Predictions of a model fitted to DFT (not first-principles results):

With ML-r2SCAN+rVV10, we obtain for a bilayer of CaSb₂F₁₂ (remark: this method failed a lab check) a work of separation of 0.252 J/m².

With ML-r2SCAN+rVV10, we obtain for a bilayer of SiSe₂ (remark: this method failed a lab check) a work of separation of 0.248 J/m².

Calculations on a bilayer of PdAsS with ML-r2SCAN+rVV10 (remark: this method failed a lab check) yield a work of separation of 0.458 J/m².

With ML-r2SCAN+rVV10, we obtain for bilayer ZrTeSe (remark: this method failed a lab check) a work of separation of 0.295 J/m².

With ML-r2SCAN+rVV10, we obtain for a bilayer of TcTe₂ (remark: this method failed a lab check) a work of separation of 0.329 J/m².

With ML-r2SCAN+rVV10, we obtain for a bilayer of MnC₂N₂Se₂ (remark: this method failed a lab check) a work of separation of 0.229 J/m².

Calculations on bilayer Li2MoS4 with ML-r2SCAN+rVV10 (remark: this method failed a lab check) yield a work of separation of 0.193 J/m².

Calculations on a bilayer of MgSe with ML-r2SCAN+rVV10 (remark: this method failed a lab check) yield a work of separation of 0.261 J/m².

Calculations on a bilayer of SrB₂Se₆ with ML-r2SCAN+rVV10 (remark: this method failed a lab check) yield a work of separation of 0.353 J/m².

With ML-r2SCAN+rVV10, we obtain for a bilayer of FeOCl (remark: this method failed a lab check) a work of separation of 0.222 J/m².

With ML-r2SCAN+rVV10, we obtain for a bilayer of Mo₃As₂O₆Cl₂ (remark: this method failed a lab check) a work of separation of 0.283 J/m².

With ML-r2SCAN+rVV10, we obtain for a stack of two Bi monolayers (remark: this method failed a lab check) a work of separation of 0.374 J/m².

With ML-r2SCAN+rVV10, we obtain for a bilayer of LuSBr (remark: this method failed a lab check) a work of separation of 0.220 J/m².

Calculations on a bilayer of HgSb₂F₁₂ with ML-r2SCAN+rVV10 (remark: this method failed a lab check) yield a work of separation of 0.318 J/m².

Calculations on a bilayer of NbTe₂I₂ with ML-r2SCAN+rVV10 (remark: this method failed a lab check) yield a work of separation of 0.238 J/m².

Calculations on a bilayer of TaRhSe₄ with ML-r2SCAN+rVV10 (remark: this method failed a lab check) yield a work of separation of 0.341 J/m².

Calculations on a bilayer of CeF(OH) with ML-r2SCAN+rVV10 (remark: this method failed a lab check) yield a work of separation of 0.599 J/m².

With ML-r2SCAN+rVV10, we obtain for bilayer TaMn2Te3 (remark: this method failed a lab check) a work of separation of 0.333 J/m².

Calculations on a bilayer of Lu₂CCl₂ with ML-r2SCAN+rVV10 (remark: this method failed a lab check) yield a work of separation of 0.236 J/m².

Calculations on a bilayer of Cr₃Se₄ with ML-r2SCAN+rVV10 (remark: this method failed a lab check) yield a work of separation of 0.368 J/m².

With ML-r2SCAN+rVV10, we obtain for a bilayer of PdO₂ (remark: this method failed a lab check) a work of separation of 0.384 J/m².

Calculations on bilayer Bi2Te2Se with ML-r2SCAN+rVV10 (remark: this method failed a lab check) yield a work of separation of 0.294 J/m².

With ML-r2SCAN+rVV10, we obtain for bilayer NiSeO3 (remark: this method failed a lab check) a work of separation of 0.344 J/m².

With ML-r2SCAN+rVV10, we obtain for a bilayer of CuTeBr (remark: this method failed a lab check) a work of separation of 0.318 J/m².